an ML model of the study of adsorption in HSE06 (starting from r²SCAN's structures) gives a (110) slab of ScW (Cmmm, No. 65) an adsorption energy of CO by HSE06 of -3.1 eV.

ML-r²SCAN+D3 gives SbSe glass (atomic ratio Sb:Se = 13:87) (remark: a learned potential made the glass) a predicted gap without tail states of 1.3 eV.

ML-r²SCAN+rVV10 gives the P4/nmm BiOCl(001)/P$\bar{3}$m1 Cs$_2$PtC$_2$(10$\bar{1}$0) interface (remark: this method failed a lab check) a work of separation of 0.3 J/m².

ML-r²SCAN+rVV10 predicts that a neutral P vacancy (VP) in ordered In$_{0.5}$Al$_{0.5}$P (R3m, No. 160) (P-rich regime) has a defect formation energy of 2.9 eV.